Predictions of a model fitted to DFT for real and hypothetical materials

Ni$_{14}$MgY$_{3}$ [R3m] was studied in ML-r²SCAN, where its CIE L* equals 82.7.
Within ML-r²SCAN, Au2RhSn [P4/mmm] is found to have a CIE L* of 77.0.
Within ML-r²SCAN+rVV10, Bi$_{2}$PtY$_{5}$ [Pbam] is found to have a CIE L* of 69.0.
Within ML-r²SCAN, Zn$_{3}$RhSc [P2$_{1}$/m] is found to have a CIE L* of 79.1.
Within ML-r²SCAN, HfZrAs2 [P-3m1] is found to have a CIE L* of 74.6.
Sn$_{2}$Mg$_{2}$Th [I4/mmm] was studied in ML-r²SCAN, where its CIE L* equals 78.3.
FeIn$_{2}$Mg$_{8}$ [Immm] was studied in ML-r²SCAN, where its CIE L* equals 87.9.
Within ML-r²SCAN+rVV10, BiMgSrSb [I4/mmm] is found to have a CIE L* of 57.5.
Within ML-r²SCAN, Mg3Sn2Zn4 [C2/m] is found to have a CIE L* of 87.2.
Ni$_{3}$GaZn$_{12}$Hf$_{2}$ [P4/mmm] was studied in ML-r²SCAN, where its CIE L* equals 79.8.
Within ML-r²SCAN, Al$_{8}$Ca$_{3}$La [R3m] is found to have a CIE L* of 81.8.
W$_{7}$Fe$_{8}$Nb [I4$_{1}$/acd] was studied in ML-r²SCAN, where its CIE L* equals 80.2.